C2/c PrNbO4(110) covered by Fm-3m K2SnCl6(100)
functional: ML-r2SCAN+rVV10 with HSE06 band edges
remark: 4f levels left out
VBM of the film relative to the substrate: -1.06 eV

Fm-3m Au(100) contact on P63mc CdSe(10-10)
functional: ML-r2SCAN+rVV10 with HSE06 band edges
remark: this method failed a lab check
Schottky barrier height for electrons: 0.34 eV

Hg2ZrGeMo2O12 in I41/a, (001) surface
functional: ML-r²SCAN
surface energy: 0.58 J m-2

orthorhombic HfRu2Sb3O12(130) surface in Cmm2, No. 35
functional: ML-r²SCAN
vacuum work function: 5.38 eV